These calculated values have been blurred a little, so none is exact.

Approximate HSE06 + SOC predicts the valence-band edge of Si$_{0.84375}$Ge$_{0.15625}$ above that of Si$_{0.5}$Ge$_{0.5}$ for the junction between Si$_{1-x}$Ge$_x$ (x = 0.15625) and Si$_{1-x}$Ge$_x$ (x = 0.5) (substrate: Si(110)) to be about -0.51 eV.
The predicted pairing energy for neutral pair from neutral constituents (positive if bound) for Sc on Zr's site next to Y on Zr's site in monoclinic ZrO2 (P21/c) (remark: the host may rearrange around Sc_Zr–Y_Zr(0)), using approximate HSE06 hybrid DFT, is 1.70 eV.
Using approximate HSE06 + SOC, we find that the valence-band edge of Hg$_{0.6875}$Zn$_{0.3125}$Se above that of CdS$_{0.75}$Te$_{0.25}$ for the junction between Hg$_x$Zn$_{1-x}$Se (x = 0.6875) and CdS$_{1-x}$Te$_x$ (x = 0.25) (substrate: GaSb(001)) is about 0.3 eV.
Modelling substitutional In on Si site 4 (1 Ti and 4 Si neighbors) in layer 3 of the a-Ti$_{0.50}$Si$_{0.50}$/Si interface (sample 5) with approximate r2SCAN (VASP, relaxed, spin orbit: False), one finds that the segregation energy relative to the bulk is about -1.48 eV.
According to approximate HSE06 hybrid DFT, the (5+/4+) CTL above the VBM for the Ge-C pair ($\mathrm{Ge_{Al}}$–$\mathrm{C_{O}}$) in alpha-aluminum(III) oxide (R$\bar{3}$c) (remark: C_O–Ge_Al(+5) may not be converged; C_O–Ge_Al(+4) may not be converged; the host may rearrange around C_O–Ge_Al(+4)) equals 1.35 eV.
For TbVO$_4$ (110) grown on Cu$_2$O (111) (remark: 4f levels left out), we find the approximate r2SCAN+rVV10 with HSE06 band edges conduction-band edge of TbVO$_4$ above that of Cu$_2$O to be -0.7 eV.
Q: What is the approximate r2SCAN meta-GGA interfacial segregation energy relative to bulk InP for Ge incorporated on Al or In sites at the In$_{0.5}$Al$_{0.5}$As/InP(001) heterojunction interface (at a coverage of 0.72 × 10¹⁴ atoms cm⁻²)? A: -0.01 eV.
With the approximate r2SCAN meta-GGA functional, the work of adhesion W$_{ad}$ for rigid separation for a-HfO$_2$ with a Ti$_3$Nb overlayer (remark: a learned potential made the glass) works out to 3.8 J m⁻².
The entry for Ge in place of Ga or In at the interface of In0.5Ga0.5As on InP(001) (1.43×10¹⁴ per cm²) records the approximate HSE06 hybrid DFT partition energy in In$_{0.5}$Ga$_{0.5}$As relative to InP as about -0.3 eV.
The table lists the approximate r2SCAN+rVV10 with HSE06 band edges p-type barrier height for a film of Nb$_4$AlC$_3$ (0001) on GeSe (100) (remark: this method failed a lab check: a barrier's change between two metals on one substrate) as about 1.34 eV.
